Approximate values from a learned model for known or invented materials (not calculations)

ML-DFT-r2SCAN predicts that orthorhombic Cu₆ZnGe (Pmm2) has a Drude plasma frequency of 7.18 eV. ML-DFT-r2SCAN predicts that monoclinic Y₃Ni₄Al₇ (C2/m) has a Drude plasma frequency of 3.41 eV. ML-DFT-r2SCAN gives Sr3Rh2Bi3 (R-3) a Drude plasma frequency of 2.15 eV. ML-DFT-r2SCAN predicts that monoclinic Ni₃Pt₂B₂ (C2/c) has a Drude plasma frequency of 4.23 eV. ML-DFT-r2SCAN predicts that monoclinic SrCaMgCuGe₂ (Cm) has a Drude plasma frequency of 2.66 eV. ML-DFT-r2SCAN predicts that monoclinic Ni₂RhCu₂ (C2/m) has a Drude plasma frequency of 4.61 eV. ML-DFT-r2SCAN predicts that tetragonal SrAc₂HfZn₄ (P4/mmm) has a Drude plasma frequency of 3.46 eV. ML-r2SCAN+rVV10 gives tetragonal ordered Sr₀.₅Ca₀.₅Bi₃ (P4/mmm) a Drude plasma frequency of 5.84 eV. ML-DFT-r2SCAN gives tetragonal MgTa₂Mn₈Nb (I4/mmm) a Drude plasma frequency of 1.79 eV. ML-DFT-r2SCAN predicts that orthorhombic Sc₅Mo₂C₇ (Cmmm) has a Drude plasma frequency of 2.58 eV. ML-DFT-r2SCAN gives hexagonal Tb₅Nb₄RuS₁₅ (P6₃/mmc) a Drude plasma frequency of 1.04 eV. ML-DFT-r2SCAN gives hexagonal Hf₄InC₂P (P-6m2) a Drude plasma frequency of 3.75 eV. ML-DFT-r2SCAN predicts that Sr8Cr2Si4NiRh3 (R-3m) has a Drude plasma frequency of 1.85 eV. ML-DFT-r2SCAN predicts that rhombohedral Y₉Sc₂AlGa₃Pd₃₈ (R3m) has a Drude plasma frequency of 2.74 eV. ML-DFT-r2SCAN gives monoclinic ZrAl₄In₄NiRh₄ (P2/m) a Drude plasma frequency of 4.00 eV. ML-DFT-r2SCAN predicts that triclinic Sc₁₈Ru₃PtRh₂ (P-1) has a Drude plasma frequency of 1.47 eV. ML-DFT-r2SCAN predicts that hexagonal Au₂Sn₃ (P6₃/mmc) has a Drude plasma frequency of 6.01 eV. ML-DFT-r2SCAN predicts that Ba2LiLa8SiNi (I4/mmm) has a Drude plasma frequency of 2.03 eV. ML-DFT-r2SCAN gives hexagonal Ti₆GaGe (P-6m2) a Drude plasma frequency of 2.22 eV. ML-DFT-r2SCAN predicts that monoclinic Mn₂Mo₅ (C2/m) has a Drude plasma frequency of 3.58 eV. ML-DFT-r2SCAN gives Cu3Si9Ni6Ir2 (P2/c) a Drude plasma frequency of 3.41 eV. ML-DFT-r2SCAN gives orthorhombic Nb₄Ni₃Ge₇ (F222) a Drude plasma frequency of 2.26 eV. ML-DFT-r2SCAN predicts that orthorhombic Co₃Ni₄Pt₄ (Immm) has a Drude plasma frequency of 5.39 eV. ML-DFT-r2SCAN predicts that orthorhombic TiNbSn₂ (Pmm2) has a Drude plasma frequency of 3.08 eV. ML-DFT-r2SCAN gives orthorhombic CaCo₂PtSi₂ (Imma) a Drude plasma frequency of 2.77 eV. ML-DFT-r2SCAN gives Hf3InC (Cmcm) a Drude plasma frequency of 3.90 eV. ML-DFT-r2SCAN gives RhZn5 (Aem2) a Drude plasma frequency of 5.65 eV. ML-DFT-r2SCAN predicts that Li3Ca18GaCu4Sn (C2/m) has a Drude plasma frequency of 2.15 eV. ML-DFT-r2SCAN gives orthorhombic SrZn₄Al₂ (Immm) a Drude plasma frequency of 5.52 eV. ML-DFT-r2SCAN predicts that rhombohedral Ca₅Na (R3) has a Drude plasma frequency of 3.23 eV. ML-DFT-r2SCAN predicts that trigonal CaLa₂ScIn₁₂ (P3) has a Drude plasma frequency of 4.42 eV. ML-DFT-r2SCAN predicts that Sc5Ca3 (P63/mcm) has a Drude plasma frequency of 1.67 eV.